compound & space group & case & method & remark & result \\
\hline
M'-type europium orthotantalate & - & at T = 300 K & ML-DFT (r2SCAN) & - & median phonon mean free path for heat conduction 31.4 nm \\
ZrSi2RuO10 & Aem2 & - & ML-r²SCAN shifted to the HSE06 gap & - & optical absorption edge at 1 μm⁻¹ (direct transitions only) 2.41 eV \\
Ca5Sb2As2 & Cmce & (001) surface & ML-r²SCAN+rVV10 & - & estimated surface band gap 0.51 eV \\
MgCoSi & Pnma, no. 62 & - & ML-DFT (r2SCAN) & - & C33 213 GPa \\
Mn₅Co₅Al₂ & C2/m, no. 12 & - & ML-DFT (r2SCAN) & - & spin polarization at the Fermi level 38 % \\
Cd₂TeSe & P-4m2, no. 115 & substitutional N impurity at the Te site (N_Te), defect formation energy minimized over growth conditions & ML-r²SCAN+rVV10 with HSE06 band edges & further charges may be stable & formation energy E_f of the defect with charge 0 for a Fermi level at the top of the valence band 3.52 eV \\
Ra₃B₂As₄ & C2/c, no. 15 & at T = 300 K & ML-r²SCAN+rVV10 & - & phononic thermal diffusivity 0.71 mm²/s \\
Pt₈BAs₂ & C2/m, no. 12 & - & ML-DFT (r2SCAN) & - & LSPR quality factor −ε′/ε″ (λ = 633 nm) 0.11 \\
Hf₂AuAl₂ & C2/m, no. 12 & - & ML-DFT (r2SCAN) & - & density 11.1 g cm⁻³ \\
silver lanthanum tungstate & P-1, no. 2 & at T = 300 K & ML-DFT (r2SCAN) & - & percentage of lattice thermal conductivity from wave-like tunnelling 24.5 \\
Ti3Zn4Ru2 & C2/m & - & ML-DFT (r2SCAN) & - & imaginary part of the dielectric function at 633 nm 27.1 \\
Y3Zr7Ir4 & C2/m & - & ML-DFT (r2SCAN) & - & density of states at the Fermi level 0.90 per eV per atom \\
rhombohedral NaTlO₂ (10-14) on wurtz-stannite Cu₂CdSiSe₄ (010) & - & - & ML-r²SCAN+rVV10 & - & shortest interatomic distance across the interface 1.91 Å \\
Ba₂Pd₄AgY₃ & P-4m2, no. 115 & - & ML-DFT (r2SCAN) & - & real part of the dielectric constant at a wavelength of 633 nm -3.3 \\
Sc₃PdGe₅ & P-62m, no. 189 & - & ML-DFT (r2SCAN) & - & absorptive part of the interband relative permittivity at 3 eV 17.6 \\
C₂H₄NaO₆P & P2/c, no. 13 & - & ML-r²SCAN+rVV10 shifted to the HSE06 gap & - & direct absorption coefficient at 589 nm 0.0 per μm \\